Values estimated by a neural network for materials that may not exist (not calculations).

Ge17H12BrSrSe (P-1); ML-r2SCAN+rVV10 shifted to the HSE06 gap; birefringence at 589 nm: 0.43